Estimates from a network trained on simulations for known or invented materials (not calculations).

ML-r2SCAN+U run on Zn₃Ga₄(PO₄)₆ [P1̄] (remark: without LO-TO splitting) finished: top optical phonon = 1211 cm⁻¹
ML-r2SCAN run on Ti₆Hf₂Ru [Pbam] (remark: without LO-TO splitting) finished: top optical phonon = 276 cm⁻¹